This document contains no calculations or measurements, only machine-learned estimates of what each named method would give. Some random noise has been added.

For an interface holding H impurities at 7.0e14 cm⁻² between W(110) and Ta-ended tungsten carbide-type TaN(10-12) (remark: not checked against measurements), ML-estimated r2SCAN gives the impurity-modified work of separation as 3.31 J/m².
Applied to the Sc vacancy as a nearest neighbour of a single vanadium atom replacing Sc in Sc2O3 (remark: all defects neutral), ML-estimated HSE06 gives the pair binding energy as 5.62 eV.
The ML-estimated HSE06 pair binding energy (neutral charge states, negative if unbound) for interstitial Pd and substitutional Au on the La site on neighbouring sites in La2O3 is 4.61 eV.
[ML-estimated HSE06] The binding energy for Co occupying one Mg site with a single O vacancy as its nearest neighbour in MgO (remark: all defects neutral) is about 1.8 eV.
At the ML-estimated r2SCAN level, the relaxed work of separation (cost per unit area of detaching the film, with the impurity on the more favourable face) for an interface holding 4.0 atoms of Cl per square nanometre between Cu(001) and V-ended 211 MAX-type V2AlC(0001) (remark: not checked against measurements) is about 0.7 J/m2.
Next is a single Sb atom replacing O directly beside the Au interstitial in α-quartz SiO2, where ML-estimated HSE06 puts the binding energy (neutral pair relative to its separate neutral parts, positive if bound) at 0.64 eV.
Property: interface segregation energy (lowest-energy interface site minus semiconductor bulk site); system: an interface between NbIr3 and Ge(110) containing a substitutional Be atom (remark: an idealized interface); ML-estimated r2SCAN value: -1.5 eV.
ML-estimated HSE06 defect-pair binding energy (all species neutral, positive for attraction) for a pair of adjacent defects in monolayer MoSe2 comprising an adsorbed Hf atom and a single Au atom replacing Mo: 4.32 eV.
This section concerns one Cu atom in an interstitial position and N at an interstitial site in adjacent positions in the silicon lattice, whose pair stabilization energy (energy saved by combining two neutral defects into a neutral complex) in ML-estimated HSE06 is 1.8 eV.
We consider an interstitial Mn atom where PtAl2 meets Si(110) (remark: an idealized interface), for which the ML-estimated r2SCAN interfacial segregation energy (energy at the preferred interface site, taking the semiconductor interior as zero) is -1.6 eV.
Our ML-estimated HSE06 estimate of the binding energy (neutral pair relative to its separate neutral parts, positive if bound) for the 1NN complex of an adsorbed vanadium atom with a single Zr adatom in monolayer WS2 is 2.0 eV.
For Ru(0001) deposited over N at a dose of 7.7e14 cm^-2 on IrSi(011) (MnP structure) (remark: not checked against measurements), we find the ML-estimated r2SCAN relaxed work of separation (cost per unit area of detaching the film, with the impurity on the more favourable face) to be 1.6 J/m².
Density functional theory with ML-estimated HSE06 puts the pair dissociation energy (energy needed to split the neutral pair into isolated neutral defects) for zircon, ZrSiO4 containing an empty O lattice site and Sr at a site normally held by Zr as nearest neighbours at 7.10 eV.
